# Properties predicted by machine learning

Pm-3m TmAu(100)/I-4 Cu2ZnSnS4(100) interface; ML-r²SCAN+rVV10 (remark: this method failed a lab check); work of interfacial separation: 3.37 J/m^2
F-43m LuNiSb(110)/I-42d CaGeN2(001) interface; ML-r²SCAN+rVV10 (remark: this method failed a lab check); work of interfacial separation: 2.19 J/m^2
Pm-3m HfIr3(111)/Fm-3m ScSb(100) interface; ML-r²SCAN+rVV10 (remark: this method failed a lab check); work of interfacial separation: 2.98 J/m^2
Fm-3m Pb(111)/P6_3/mmc Nb2GaC(10-10) interface; ML-r²SCAN+rVV10 (remark: this method failed a lab check); work of interfacial separation: 1.41 J/m^2